Estimated by a model fitted to DFT

Crystal & Method & Remark & Work of separation (WoS) [J/m^2] \\
\hline
Fd-3m HfW2(100) on P-31m CaSb2O6(10-12) & ML-estimated r²SCAN+rVV10 & this method failed a lab check: work of separation & 4.16 \\
Fm-3m VN(100) on R-3m CuRhO2(01-12) & ML-estimated r²SCAN+rVV10 & this method failed a lab check: work of separation & 1.72 \\
cubic PtAl(100)/orthorhombic Ag2BaSnS4(001) & ML-estimated r²SCAN+rVV10 & this method failed a lab check: work of separation & 1.2 \\
tetragonal NbTe4(100)/hexagonal CdBr2(0001) & ML-estimated r²SCAN+rVV10 & this method failed a lab check: work of separation & 0.24 \\